Values estimated by a neural network for possibly hypothetical materials.

With ML-HSE06 + SOC, we obtain for InAs0.75P0.25/In0.125Al0.875Sb on In0.625Al0.375As(001) (remark: this method failed a lab check) a valence band lineup (InAs$_{0.75}$P$_{0.25}$ measured from In$_{0.125}$Al$_{0.875}$Sb) of -0.53 eV.
With ML-DFT (r2SCAN), we obtain for the Al$_{3}$Si–a-HfSiO$_{4}$ interface, interfacial oxygen 4.5 nm⁻² (remark: a learned potential made the glass; this method failed a lab check) an effective work function (EWF) of 3.91 eV.